1. AlIr3Si2(011) surface (space group Pnma): ML-r2SCAN+rVV10 electron work function 4.79 eV
2. AlAsP (43.75% P)/InGaAs (6.25% In) heterostructure, coherently strained to (001)-oriented GaAs: ML-HSE06 + SOC (remark: this method failed a lab check) valence band offset of AlAs0.5625P0.4375 with respect to In0.0625Ga0.9375As -0.76 eV
3. La2MnGa6 (space group Fm-3m): ML-r2SCAN, quasi-harmonic to first order average linear CTE at 300 K (r2SCAN) 15.8 10⁻⁶/K
4. GaSb (111)A [F-43m] on top of MgGeAs2 (100) [I-42d]: ML-r2SCAN+rVV10 with HSE06 band edges valence band offset of GaSb with respect to MgGeAs2 0.62 eV